Source of all values: a machine-learned model estimating the named method's output, not calculations or measurements. Some random noise has been added.

Using ML-estimated HSE06, we find that the association energy for neutral defects (positive if bound) for a pair made of a ruthenium-for-gallium substitution and a selenium-for-phosphorus substitution in GaP is about -0.05 eV.
With the ML-estimated HSE06 functional, the total cluster binding energy for the vacancy-dopant cluster BSeV in Si (remark: all defects neutral) works out to about 3.5 eV.
The work of separation (relaxed separated slabs minus the joined interface, per unit area, with the impurity on its preferred side) for rock salt-structured TiN (001) covered first with 1.2e15 oxygen atoms per square centimetre and then with Au (111) (remark: this method has passed no lab check, and failed one on pairs that react), according to ML-estimated r2SCAN+rVV10, is 0.4 J m⁻².
The ML-estimated r2SCAN data give the segregation energy (dopant energy at the best interface site minus that inside the semiconductor) for the Al_i defect at the interface between a-La0.8Si0.2O1.6 and Si (001) (remark: an idealized interface; a learned potential made the glass) as -0.78 eV.
Based on ML-estimated HSE06, the E_b (energy released on pairing) for neutral pair from neutral constituents for a Mn interstitial next to a Sr-on-Si substitution in β-Si3N4 is estimated at 5.44 eV.
For the best-site segregation energy for the Li/Ge (111) heterointerface hosting the Al_Ge substitutional defect (remark: an idealized interface), the ML-estimated r2SCAN value is -0.5 eV.
Here the interfacial work of separation for Pd (111) in contact with WC-terminated ζ-Fe2N-structured W2C (110) across an interface containing 9.2e14 sulfur atoms per square centimetre (remark: this method has passed no lab check, and failed one on pairs that react) is given by ML-estimated r2SCAN+rVV10 as about 2.0 J m⁻².
Density functional theory with ML-estimated HSE06 puts the complex binding energy (> 0 is attractive) for neutral pair from neutral constituents for a nitrogen vacancy paired with a molybdenum-on-boron substitution in h-BN (#194) at 4.09 eV.
Q: What is the ML-estimated HSE06 vacancy-dopant cluster binding energy (amount by which the neutral cluster lies below all its isolated neutral parts) for a complex of one vacancy and two Sn and one In on adjoining lattice sites in diamond cubic silicon? A: 3.6 eV.
Our ML-estimated HSE06 estimate of the binding energy of the complex for neutral defects (energy cost of separating the pair) for a defect pair of a Mn interstitial defect and a vanadium interstitial defect in hexagonal boron nitride is about 1.69 eV.
For the interfacial work of separation (both surfaces relaxed, impurity retained by the one that binds it more strongly) of an interface holding 4.9e14 atoms/cm² of nitrogen between Ru (0001) and andalusite-structured Al2SiO5 (001) (remark: this method failed a lab check: a work of adhesion's change between two substrates), ML-estimated r2SCAN+rVV10 yields 1.1 J m⁻².
The value we adopt for the ML-estimated HSE06 E_bind (energy released on pairing) for neutral defects of a complex of Zn on a lattice site and Ag at an interstitial site (Zn_Si–Agᵢ) in elemental silicon is 1.62 eV.
